# Estimates from a network trained on simulations for known or invented materials

Q: What does ML-r2SCAN shifted to the HSE06 gap give for Y(CH₃ON)₂(HCO₂)₃ (C2, #5)?
A: The birefringence at 589 nm is 0.056.

Q: What does ML-r2SCAN+rVV10 shifted to the HSE06 gap give for RbHfSe₂F (I2₁2₁2₁, #24)?
A: The birefringence at 589 nm is 0.73.

Q: What does ML-r2SCAN+rVV10 shifted to the HSE06 gap give for Ca₄PN₂Te₂ (C2/m, #12)?
A: The birefringence at 589 nm is 0.72.

Task: estimate the ML-r2SCAN+U shifted to the HSE06 gap result for MgLaVO₄ (P4₁, #76).
Answer: birefringence at 589 nm 0.077

Q: What does ML-r2SCAN+rVV10 shifted to the HSE06 gap give for NaAg₂PaI₈ (P1̄, #2)?
A: The birefringence at 589 nm is 0.33.

Q: What does ML-r2SCAN shifted to the HSE06 gap give for NaCa₁₈Ta₂As₄Se₁₅ (P1̄, #2)?
A: The birefringence at 589 nm is 0.243.

Task: estimate the ML-r2SCAN shifted to the HSE06 gap result for Mg₂PtO₄ (Pbam, #55).
Answer: birefringence at 589 nm 0.177

Task: estimate the ML-r2SCAN shifted to the HSE06 gap with spin–orbit coupling result for PbBiInCl₆ (P3̄1c, #163).
Answer: birefringence at 589 nm 0.045

Q: What does ML-r2SCAN+rVV10 shifted to the HSE06 gap give for SnS4Te7 (P-3m1)?
A: The birefringence at 589 nm is 0.99.

Task: estimate the ML-r2SCAN shifted to the HSE06 gap with spin–orbit coupling result for Th₂SbON (I4̄m2, #119).
Answer: birefringence at 589 nm 0.53

Q: What does ML-r2SCAN+U shifted to the HSE06 gap give for Zn₂Ga₄Si₅O₁₈ (Cccm, #66)?
A: The birefringence at 589 nm is 0.0132.

Q: What does ML-r2SCAN+U shifted to the HSE06 gap give for C₄H₂₀MnN₂O₁₀S₂ (P1̄, #2)?
A: The birefringence at 589 nm is 0.040.

Q: What does ML-r2SCAN shifted to the HSE06 gap give for CsIn(SeO₄)₂ (P1̄, #2)?
A: The birefringence at 589 nm is 0.0234.

Q: What does ML-r2SCAN+rVV10 shifted to the HSE06 gap give for AgSbP₂Se₆ (P1̄, #2)?
A: The birefringence at 589 nm is 0.84.

Q: What does ML-r2SCAN shifted to the HSE06 gap give for BaMoO₄ (C2, #5)?
A: The birefringence at 589 nm is 0.074.

Q: What does ML-r2SCAN+rVV10 shifted to the HSE06 gap give for C₁₅H₁₅IN₂O₃ (P1̄, #2)?
A: The birefringence at 589 nm is 0.47.

Task: estimate the ML-r2SCAN+U shifted to the HSE06 gap result for K14Mn2O9 (P-3).
Answer: birefringence at 589 nm 0.0134

Q: What does ML-r2SCAN shifted to the HSE06 gap give for LaAgSeS (R3̄m, #166)?
A: The birefringence at 589 nm is 0.051.

Q: What does ML-r2SCAN+rVV10 shifted to the HSE06 gap give for TlAlCl₆ (P2₁2₁2, #18)?
A: The birefringence at 589 nm is 0.045.

Task: estimate the ML-r2SCAN shifted to the HSE06 gap result for Na2Zn5P4 (Cmce).
Answer: birefringence at 589 nm 0.136

Q: What does ML-r2SCAN+U shifted to the HSE06 gap give for Rb₄VBr₆F (I4̄m2, #119)?
A: The birefringence at 589 nm is 0.0179.

Q: What does ML-r2SCAN+rVV10 shifted to the HSE06 gap give for Cs₂MnBr₂F₂ (Pmm2, #25)?
A: The birefringence at 589 nm is 0.054.

Q: What does ML-r2SCAN shifted to the HSE06 gap give for Rb2TlCd2F7 (I4/mmm)?
A: The birefringence at 589 nm is 0.0026.

Task: estimate the ML-r2SCAN shifted to the HSE06 gap result for Li₂PtF₆ (C2/m, #12).
Answer: birefringence at 589 nm 0.059

Q: What does ML-r2SCAN+rVV10 shifted to the HSE06 gap give for Rb2Sr2Te2S (C2/m)?
A: The birefringence at 589 nm is 0.061.

Task: estimate the ML-r2SCAN shifted to the HSE06 gap result for BiMg2SbO6 (Pnma).
Answer: birefringence at 589 nm 0.056

Q: What does ML-r2SCAN+rVV10 shifted to the HSE06 gap give for IrF₂Cl (C2/m, #12)?
A: The birefringence at 589 nm is 0.238.

Q: What does ML-r2SCAN+U shifted to the HSE06 gap give for Ca₂SbAl₂Si₃O₁₃ (P2₁/m, #11)?
A: The birefringence at 589 nm is 0.131.

Task: estimate the ML-r2SCAN shifted to the HSE06 gap result for CaSnO3 (R-3c).
Answer: birefringence at 589 nm 0.033

Q: What does ML-r2SCAN+rVV10 shifted to the HSE06 gap give for Sb2O2(SeO3) (Aem2)?
A: The birefringence at 589 nm is 0.123.

Q: What does ML-r2SCAN+rVV10 shifted to the HSE06 gap give for Cs₆CeTl₂I₄Br₉ (P1̄, #2)?
A: The birefringence at 589 nm is 0.038.

Task: estimate the ML-r2SCAN+rVV10 shifted to the HSE06 gap result for Rb₃Pr₃Mg₅Cd₁₄Te₄₁ (Pm, #6).
Answer: birefringence at 589 nm 0.69